Na₂CuP (space group Cmcm, No. 63), (010)-oriented surface by ML-r2SCAN meta-GGA → ionisation energy 2.53 eV
CsTl2UCl6 (space group R3), (01-12) surface by ML-r²SCAN+U → ionisation energy 4.23 eV
La2MnTiO6 (space group P21), (10-3) surface by ML-r²SCAN+U → ionisation energy 4.62 eV
Y₃O₃(InO₃) (space group Cmc2₁, No. 36), (110)-oriented surface by ML-r2SCAN meta-GGA → ionisation energy 5.70 eV
NaCuZnGeS₄ (space group P2₁/c, No. 14), (120)-oriented surface by ML-r2SCAN meta-GGA → ionisation energy 4.84 eV
AgSb2NbTe2O10 (space group P-1), (100) surface by ML-r2SCAN meta-GGA → ionisation energy 5.37 eV
Ca4H6O (space group P63mc), (10-10) surface by ML-r2SCAN meta-GGA → ionisation energy 4.73 eV
Li2Hf4Ga2H9C10N9 (space group P21), (22-3) surface by ML-r2SCAN meta-GGA → ionisation energy 5.10 eV
Cs3ReO4 (space group I-42m), (110) surface by ML-r2SCAN meta-GGA → ionisation energy 2.19 eV
TaNb2B3O12 (space group Cc), (110) surface by ML-r²SCAN+rVV10 → ionisation energy 7.99 eV
Ga2SbAs (space group P41212), (101) surface by ML-r²SCAN+rVV10 → ionisation energy 4.94 eV
Ba₄Te₂Se₈S (space group P1̄, No. 2), (11̄1)-oriented surface by ML-r²SCAN+rVV10 → ionisation energy 4.65 eV